# Estimates from a network trained on simulations for known or invented materials

1L GaS on a ZrTe2 electrode | ML-r2SCAN+rVV10 with HSE06 band edges (remark: this method failed a lab check) | electron Schottky barrier: 1.41 eV
Pt3Si/N-terminated diamond(110) interface | ML-r2SCAN with HSE06 band edges (remark: this method failed a lab check) | electron Schottky barrier: 2.35 eV